According to ML-r2SCAN+rVV10, Ni7H5CaBrO5 [No. 14] has a CB1–CB2 separation of 0.0 eV. According to ML-r2SCAN meta-GGA, AgYTeS [No. 35] has a CB1–CB2 separation of 0.3 eV. At the ML-r2SCAN meta-GGA level, IrSiP [No. 14] shows a CB1–CB2 separation of 0.1 eV. At the ML-r2SCAN meta-GGA level, WLiS2 [No. 2] shows a CB1–CB2 separation of 0.4 eV. According to ML-r2SCAN meta-GGA, ordered Fr2Mg0.5Cd0.5Br2Cl2 [No. 8] has a CB1–CB2 separation of 1.6 eV. At the ML-r2SCAN meta-GGA level, LiSF5 [Pnma] shows a CB1–CB2 separation of 0.0 eV. At the ML-r2SCAN+rVV10 level, Nb3SICl6 [P3m1] shows a CB1–CB2 separation of 0.6 eV. At the ML-r2SCAN meta-GGA level, Zn3YAsSeS2 [No. 4] shows a CB1–CB2 separation of 0.3 eV. At the ML-r2SCAN meta-GGA level, LiSrAsO4 [P61] shows a CB1–CB2 separation of 0.9 eV. At the ML-r2SCAN+rVV10 level, BaNpCl6 [R-3] shows a CB1–CB2 separation of 0.1 eV. According to ML-r2SCAN meta-GGA, Sr2CaTeO6 [No. 148] has a CB1–CB2 separation of 2.0 eV. According to ML-r2SCAN+rVV10, PuBiK2S4 [No. 10] has a CB1–CB2 separation of 0.1 eV.